These calculated values have been blurred a little, so none is exact.

With approximate r2SCAN, the migration barrier (in all three dimensions) for S migration by the vacancy mechanism in ZrSiO4 (I41/amd, zircon-type, on O's site, paired with a vacancy of O, charge 0) (remark: At the highest saddle the closed shell isn't the lowest electronic state) is 3.5 eV.
Note on Al migration by the vacancy mechanism in SiC (F-43m, 3C, on Si's site, paired with a vacancy of Si, charge -2, unpaired electrons: 3) (remark: The lowest form has the vacancy as far from the guest as the definition allows, so they may repel, and be kept together only by the definition; If the spin changes on the way, to 1 unpaired electrons, the barrier in r2SCAN could be as low as 3.68 eV; If the spin changes on the way, to 1 unpaired electrons, the barrier in HSE06 could be as low as 3.61 eV): migration barrier (in all three dimensions) with approximate r2SCAN is about 3.37 eV.
In this work, the migration barrier (along [0 1 0]) for the N–vacancy pair moving on the O sublattice in monoclinic Ga2O3 (C2/m, β-phase, charge state +1) at the approximate HSE06 level is about 2.25 eV.
The approximate r2SCAN value of the migration barrier (in all three dimensions) for Pt migration by the vacancy mechanism in TiC (Fm-3m, rock-salt, on Ti's site, paired with a vacancy of Ti) (remark: The search reached its limit of time before it had tried every likely hop, so a lower path is likelier than usual; In r2SCAN the search met a form with two or more host atoms on other elements' sites, 3.2 eV under the path's top; The C atoms round a vacancy of Ti can bond to each other in many ways, of which a search meets only some) is 5.5 eV.
The approximate r2SCAN value of the migration barrier (within the (0 0 1) plane) for migration of the Br interstitial in hexagonal WSe2 (P6_3/mmc, bulk 2H, charge state +1) is about 0.7 eV.
Next is migration of the N interstitial in cubic C (Fd-3m, diamond-cubic, charge state 0, unpaired electrons: 1), where approximate r2SCAN puts the migration barrier (in all three dimensions) at about 2.0 eV.
The migration barrier (in all three dimensions) obtained with approximate HSE06 for Ti migration by the interstitial mechanism in InP (F-43m, zinc-blende, charge +2, unpaired electrons: 2) is 1.3 eV.
